Learned estimates of DFT results (not first-principles results)

According to ML-r²SCAN+rVV10, ZrCd₃Te₂F₆ (Pc) has a formation energy per atom of -2.4 eV/atom.